Estimated by a model fitted to DFT

We ran ML-estimated r²SCAN+rVV10 on hexagonal Nb4AlC3(0001) deposited on rhombohedral CrBr3(0001) (remark: this method failed a lab check: work of separation) and found that its work of separation is 0.7 J/m².
We ran ML-estimated r²SCAN+rVV10 on hexagonal Ta5N6(0001) deposited on L12 ThRh3(111) and found that its work of separation is 3.2 J/m².
We ran ML-estimated r²SCAN+rVV10 on hexagonal WB2(0001) deposited on cubic NbN(100) and found that its work of separation is 3.4 J/m².
We ran ML-estimated r²SCAN+rVV10 on I41md NbAs(001) on Pmmn TaNi3(010) and found that its work of separation is 4.8 J/m².
When face-centered cubic Au(111) deposited on trigonal Mg3Nb6O11(10-10) is calculated with ML-estimated r²SCAN+rVV10 (remark: this method failed a lab check: work of separation), the work of separation is 1.5 J/m².
We ran ML-estimated r²SCAN+rVV10 on tetragonal ZrAl3(001) deposited on orthorhombic PdP2O6(010) (remark: this method failed a lab check: work of separation) and found that its work of separation is 1.5 J/m².
When cubic TiW(111) [bcc (111)] deposited on hexagonal Ta2GaC(0001) is calculated with ML-estimated r²SCAN+rVV10, the work of separation is 4.9 J/m².
We ran ML-estimated r²SCAN+rVV10 on hexagonal WC(10-11) deposited on hexagonal LaCu2(10-11) and found that its work of separation is 3.1 J/m².
We ran ML-estimated r²SCAN+rVV10 on P63/mcm Ti5Si3(10-10) on Immm CsS(101) (remark: this method failed a lab check: work of separation) and found that its work of separation is 2.2 J/m².
We ran ML-estimated r²SCAN+rVV10 on P6/mmm TaB2(10-11) on R-3m CaCN2(01-12) (remark: this method failed a lab check: work of separation) and found that its work of separation is 0.7 J/m².
We ran ML-estimated r²SCAN+rVV10 on tetragonal BaNb7O9(001) deposited on tetragonal CsN3(100) (remark: this method failed a lab check: work of separation) and found that its work of separation is 0.9 J/m².
When Cmcm TaB(010) on Ia-3 La2O3(110) is calculated with ML-estimated r²SCAN+rVV10 (remark: this method failed a lab check: work of separation), the work of separation is 1.8 J/m².
We ran ML-estimated r²SCAN+rVV10 on orthorhombic InS(100) deposited on tetragonal InGaP2(001) [zincblende (100)] and found that its work of separation is 0.8 J/m².
We ran ML-estimated r²SCAN+rVV10 on orthorhombic CaAg(010) deposited on L12 PaIr3(100) and found that its work of separation is 2.9 J/m².
When P-3m1 Ta2C(01-11) on Pnma Co2Si(001) is calculated with ML-estimated r²SCAN+rVV10, the work of separation is 4 J/m².
When tetragonal MoSi2(110) deposited on hexagonal MgB2(0001) is calculated with ML-estimated r²SCAN+rVV10, the work of separation is 4.2 J/m².
We ran ML-estimated r²SCAN+rVV10 on cubic PdCu3(100) deposited on cubic VN(100) and found that its work of separation is 2 J/m².
We ran ML-estimated r²SCAN+rVV10 on P63/mmc Ti2GaN(0001) on C2/c BiVO4(11-1) (remark: this method failed a lab check: work of separation) and found that its work of separation is 3.9 J/m².
When B2 SmRh(100) deposited on anti-ThCr2Si2-type Gd2BiO2(101) is calculated with ML-estimated r²SCAN+rVV10, the work of separation is 2.1 J/m².
When Sb(0001) on TiO2(101) (rutile structure) is calculated with ML-estimated r²SCAN+rVV10 (remark: this method failed a lab check: a work of adhesion's change between two substrates), the work of separation is 0.3 J/m².
We ran ML-estimated r²SCAN+rVV10 on Pt3Sn(111) on MgB-ended MgB2(10−14) (aluminium diboride structure) (remark: this method has passed no lab check, and failed one on pairs that react) and found that its work of separation is 2.9 J/m².
We ran ML-estimated r²SCAN+rVV10 on P63/mmc Ta2AlC(0001) on R-3m LaCuO2(11-20) (remark: this method failed a lab check: work of separation) and found that its work of separation is 1.7 J/m².
When hexagonal MoP(0001) deposited on rhombohedral BiFeO3(11-20) is calculated with ML-estimated r²SCAN+rVV10 (remark: this method failed a lab check: work of separation), the work of separation is 3.4 J/m².
We ran ML-estimated r²SCAN+rVV10 on tetragonal Ta2Se(001) deposited on trigonal Pr2O2S(0001) (remark: this method failed a lab check: work of separation) and found that its work of separation is 0.5 J/m².